Machine-learning estimates, not calculations

hexagonal BaAg5(10-10)/cubic BaS(100)
functional: ML-estimated r2SCAN+rVV10
remark: this method failed a lab check: work of separation
W_sep: 0.66 J/m2

hexagonal Mg(10-11)/monoclinic Ta2O5(100)
functional: ML-estimated r2SCAN+rVV10
remark: this method failed a lab check: work of separation
W_sep: 0.87 J/m2

cubic ScPd3(100)/trigonal Ni2In3(10-10)
functional: ML-estimated r2SCAN+rVV10
W_sep: 2.79 J/m2

tetragonal Pd4S(110)/tetragonal TaO2(100)
functional: ML-estimated r2SCAN+rVV10
W_sep: 1.59 J/m2

CsCl-type LiTl(110)/cubic ScF3(110)
functional: ML-estimated r2SCAN+rVV10
remark: this method failed a lab check: work of separation
W_sep: 0.79 J/m2

orthorhombic PtSi(101)/hexagonal Ti5Si3(10-11)
functional: ML-estimated r2SCAN+rVV10
W_sep: 3.76 J/m2

tetragonal TiAl3(101)/trigonal AgScSe2(10-12)
functional: ML-estimated r2SCAN+rVV10
remark: this method failed a lab check: work of separation
W_sep: 1.74 J/m2

cubic SrS(100)/tetragonal AgTaF6(001)
functional: ML-estimated r2SCAN+rVV10
W_sep: 0.91 J/m2

I41/a BaMoO4(001) on Fm-3m LiF(100)
functional: ML-estimated r2SCAN+rVV10
W_sep: 0.46 J/m2

cubic LaZn(100)/orthorhombic LaFeO3(100)
functional: ML-estimated r2SCAN+rVV10
remark: this method failed a lab check: work of separation
W_sep: 2.18 J/m2

hexagonal Y5Ge3(0001)/trigonal BaMg2P2(0001)
functional: ML-estimated r2SCAN+rVV10
remark: this method failed a lab check: work of separation
W_sep: 1.66 J/m2

NiAl(110) deposited on orthorhombic perovskite-structured CaSnO3(001)
functional: ML-estimated r2SCAN+rVV10
remark: this method failed a lab check: a work of adhesion's change between two substrates
W_sep: 2.01 J/m2

zinc-blende AlSb(100)/tetragonal SnO(001)
functional: ML-estimated r2SCAN+rVV10
W_sep: 0.38 J/m2

cubic AuZn(111)/B2 ErMg(110)
functional: ML-estimated r2SCAN+rVV10
W_sep: 2.98 J/m2

rhombohedral YI3(0001)/hexagonal LiO(10-10)
functional: ML-estimated r2SCAN+rVV10
W_sep: 0.2 J/m2

rock-salt InTe(100)/wolframite InNbO4(110)
functional: ML-estimated r2SCAN+rVV10
remark: this method failed a lab check: work of separation
W_sep: 0.75 J/m2

Pm-3m CuAu3(110) on P4/nmm PrOI(001)
functional: ML-estimated r2SCAN+rVV10
remark: this method failed a lab check: work of separation
W_sep: 0.44 J/m2

P63/mmc Ta2AlC(0001) on P-31c Ti6O(10-10)
functional: ML-estimated r2SCAN+rVV10
W_sep: 4.43 J/m2

B2 YAg(111)/D03 LaMg3(111)
functional: ML-estimated r2SCAN+rVV10
W_sep: 2.38 J/m2

I4/mcm Nb5Si3(110) on P4/mmm FePt(100)
functional: ML-estimated r2SCAN+rVV10
W_sep: 4.26 J/m2

I41/a HfGeO4(112) on I41/amd YPO4(100)
functional: ML-estimated r2SCAN+rVV10
W_sep: 1.65 J/m2

Fd-3m LuIr2(111) on P63/mmc MoSe2(0001)
functional: ML-estimated r2SCAN+rVV10
remark: this method failed a lab check: work of separation
W_sep: 1.24 J/m2

hexagonal TaSi2(10-11)/cubic MgAu(110)
functional: ML-estimated r2SCAN+rVV10
W_sep: 2.1 J/m2

hexagonal Mg(10-10)/cubic ScPt(110)
functional: ML-estimated r2SCAN+rVV10
W_sep: 1.85 J/m2